BaHf$_{0.25}$Ti$_{0.75}$O$_{3}$/BaSn$_{0.5}$Ge$_{0.5}$O$_{3}$ heterojunction on SrTiO$_{3}$(001)
functional: an ML model of a dielectric-dependent hybrid + spin-orbit coupling
remark: this method failed a lab check
band offset CBM(BaSn$_{0.5}$Ge$_{0.5}$O$_{3}$) − CBM(BaHf$_{0.25}$Ti$_{0.75}$O$_{3}$): -1.6 eV

MgZnSn$_{2}$As$_{4}$ (I$\bar{4}$, no. 82), C dopant on an As site, under the most favorable growth conditions for the defect
functional: ML-r2SCAN+rVV10 with HSE06 band edges
remark: further charges may be stable
midgap formation energy: 2.7 eV

P-6m2 MoC(10-10) on P21/c As2Se3(010)
functional: ML-r2SCAN+rVV10 with HSE06 band edges
remark: this method failed a lab check
Schottky barrier Φ$_{n}$: 1.2 eV

Sr$_{3}$LaTi$_{4}$N$_{8}$(110) slab (Cmm2, no. 35)
functional: ML-r²SCAN
workfunction: 2.4 eV